formula & symmetry & theory & result \\
\hline
ZrScCSe & P6$_{3}$mc, no. 186 & ML-DFT-r2SCAN & bulk/shear modulus ratio 1.42 \\
ZrSc$_{3}$P$_{4}$ & Cmmm, no. 65 & ML-DFT-r2SCAN & K 112 GPa \\
Rb2PbTiO4 & Amm2 & ML-DFT-HSE06 & predicted smallest same-k valence-to-conduction gap with SOC 4.27 eV \\
Li$_{2}$Y$_{3}$In$_{5}$GeAu & P4/nmm, no. 129 & ML-r2SCAN+rVV10 & ρ 7.07 g/cm^3 \\
RhScBr$_{6}$ & C2, no. 5 & ML-r2SCAN+rVV10 shifted to the HSE06 gap & refractive index at a wavelength of 589 nm 2.33 \\
UY$_{2}$Cs$_{3}$S$_{6}$ & C2/m, no. 12 & ML-r2SCAN+rVV10 & predicted fundamental gap including spin–orbit effects 0.05 eV \\
CdBaAsH & P4/nmm, no. 129 & ML-DFT-r2SCAN & electronic band gap at the r2SCAN level without SOC 1.15 eV \\
La2CuC & Immm & ML-r2SCAN+rVV10 & absolute spin polarisation at the Fermi level 5.4 % \\
SrV(RhO3)2 & P-4m2 & ML-r2SCAN+U & stiffness matrix element C$_{66}$ 88.4 GPa \\
Ti$_{5}$Fe$_{2}$Si$_{6}$Ni$_{4}$Mo$_{3}$ & Cm, no. 8 & ML-DFT-r2SCAN & lowest plasma frequency ω$_{p}$ 0.98 eV \\
Mg2Pt5Si & Pbam & ML-DFT-r2SCAN & density of states at the Fermi energy 0.133 per eV per atom \\
CaScAu & I4cm & ML-DFT-r2SCAN & Im ε$_{inter}$ at ħω = 0.75 eV 30.2 \\